NaZn2(HPO4)(PO4) (P-1) was studied in ML-DFT (r2SCAN), where its predicted band gap Eg equals 4.70 eV.